Machine-learning estimates for known or invented materials (not simulated directly):

Hg3Sn4 (R-3m) was studied in ML-DFT (r2SCAN), where its plasma frequency equals 7.89 eV.
Mg4Tl3PPd7 (P-1, no. 2) was studied in ML-DFT (r2SCAN), where its plasma frequency equals 4.22 eV.
Ca2Cu2Sn3 (Cmcm, no. 63) was studied in ML-DFT (r2SCAN), where its plasma frequency equals 3.49 eV.
Within ML-r2SCAN+rVV10, V2CdTe3S3 (C2/m, no. 12) is found to have a plasma frequency of 1.76 eV.